{"formula": "Hf2ZnN", "sg": "R-3m, rhombohedral", "xc": "ML-r2SCAN meta-GGA", "shear modulus [GPa]": 90}